{"formula": "NiPuF6", "sg": "R-3", "case": "at 300 K", "xc": "ML-r2SCAN+U", "isotopically pure lattice thermal conductivity [W/(m K)]": 4.5}
{"formula": "Ba2 Er1 O6 Ru1", "sg": "P-1, triclinic", "case": "at T = 300 K", "xc": "ML-DFT-r2SCAN", "isotopically pure lattice thermal conductivity [W/(m K)]": 2.74}
{"formula": "Ca1 O6 Te1 Zr1", "sg": "P312, trigonal", "case": "at T = 300 K", "xc": "ML-DFT-r2SCAN", "isotopically pure lattice thermal conductivity [W/(m K)]": 6.0}
{"formula": "Ba3Sr6CaZn2As6O3", "sg": "Ibam", "case": "at 300 K", "xc": "ML-r2SCAN+rVV10", "isotopically pure lattice thermal conductivity [W/(m K)]": 1.63}
{"formula": "As3 Ga1 In2", "sg": "Cmc21, orthorhombic", "xc": "ML-r2SCAN+rVV10", "mean lattice thermal conductivity with one isotope of each element at 300 K by the Boltzmann equation in r2SCAN [W/(m K)]": 14.9}
{"formula": "Co1 In1 Se3 Ti1", "sg": "P21/m, monoclinic", "case": "temperature: 300", "xc": "ML-r2SCAN+rVV10", "mean lattice thermal conductivity with one isotope of each element at 300 K by the Boltzmann equation in r2SCAN [W/(m K)]": 1.00}
{"formula": "Ca1 Mg1 Nd2 O8 Y2", "sg": "C2/c, monoclinic", "case": "temperature: 300", "xc": "ML-DFT-r2SCAN", "mean lattice thermal conductivity with one isotope of each element at 300 K by the Boltzmann equation in r2SCAN [W/(m K)]": 2.71}
{"formula": "MgInTlF6", "sg": "P312", "case": "at 300 K", "xc": "ML-DFT-r2SCAN", "isotopically pure lattice thermal conductivity [W/(m K)]": 1.16}
{"formula": "O3 Sc1 Y1", "sg": "P21/c, monoclinic", "case": "temperature: 300", "xc": "ML-DFT-r2SCAN", "mean lattice thermal conductivity with one isotope of each element at 300 K by the Boltzmann equation in r2SCAN [W/(m K)]": 3.3}
{"formula": "Ba1 Na1 Si2 Te8 Tl1 Zn2", "sg": "P222, orthorhombic", "case": "temperature: 300", "xc": "ML-DFT-r2SCAN", "mean lattice thermal conductivity with one isotope of each element at 300 K by the Boltzmann equation in r2SCAN [W/(m K)]": 0.34}
{"formula": "Bi2 Mg1 O4", "sg": "P4/ncc, tetragonal", "case": "at T = 300 K", "xc": "ML-DFT-r2SCAN", "isotopically pure lattice thermal conductivity [W/(m K)]": 3.7}
{"formula": "K2 Ni3 S4", "sg": "C2, monoclinic", "case": "at T = 300 K", "xc": "ML-DFT-r2SCAN", "isotopically pure lattice thermal conductivity [W/(m K)]": 1.73}